Approximate values from a learned model for real and hypothetical materials.

With ML-r2SCAN+rVV10, we obtain for the (100) surface of Cs₂PrF₅ (Pnma) (from the bulk band edges) (remark: 4f levels left out) an ionization energy of 6.90 eV.
Calculations on the (121) surface of NiSe2 (Pnnm) with ML-RPBE yield an adsorption energy of O by RPBE of 1.95 eV.
Calculations on Fm-3m LiCl(100) on F-43m AlAs(110) with ML-r2SCAN+rVV10 with HSE06 band edges yield a valence offset (film less substrate) of -3.74 eV.
With ML-DFT (PBEsol), we obtain for the (11-23) surface of Ta4BAs3 (P63/mmc) a surface energy of 2.47 J/m2.
With ML-r2SCAN meta-GGA, we obtain for BaSr₂Tm₅Pd₄ (Pm) a bulk modulus of 40.5 GPa.
Calculations on the (100) surface of CsLiMgH₄ (P4/nmm) with ML-r2SCAN meta-GGA yield a surface energy of 0.29 J/m2.
With ML-r2SCAN+rVV10 with HSE06 band edges, we obtain for 1L-arsenene contacted by IrO₂(110) (remark: this method failed a lab check) an electron barrier of 0.66 eV.
With an ML model of the study of a defect (r2SCAN+rVV10, against HSE06's band edges), we obtain for Cu in an interstitial position (Cuᵢ) in Sr₃ZnGeTe₅ (Fmm2) (remark: further charges may be stable) a defect's formation energy in mid-gap, under the growth that favours it of 0.80 eV.
With ML-r2SCAN meta-GGA, we obtain for the interface between largely disordered La₃Ru and a-Al₂O₃, with 4.5 O/nm² at the interface (remark: a learned potential made the glass) a unrelaxed work of separation of 3.28 J/m².
With ML-r2SCAN with HSE06 band edges, we obtain for the HfGe/InAs(110) interface (remark: this method failed a lab check) an electron barrier of -0.50 eV.
With ML-r2SCAN+rVV10, we obtain for the (010) surface of Cs₂Ag₂ZrTe₄ (C222) an ionization energy of 2.41 eV.
With ML-RPBE, we obtain for the (100) surface of Mg₂NiAg (P4/mmm) an adsorption energy of H by RPBE of -0.37 eV.